ML-DFT-r2SCAN gives RhPdCuTi (space group F-43m) a plasma energy of 3.57 eV.